Surrogate-model predictions

Crystal  Functional  Remark  Ideal work of separation [J m-2]
Ag (001) on LiTaO3 (10−10)  ML-r²SCAN+rVV10  this method failed a lab check: a work of adhesion's change between two substrates  0.63
HfRu (100) [Pm-3m] grown on LaBO3 (101) [Pnma]  ML-r²SCAN+rVV10  this method failed a lab check: work of separation  1.37
ScPt3 (100) [Pm-3m] grown on AgInTe2 (001) [I-42d]  ML-r²SCAN+rVV10  this method failed a lab check: work of separation  2.33
KYS2 (0001) [R-3m] grown on HfO2 (100) [P42/nmc]  ML-r²SCAN+rVV10  -  0.3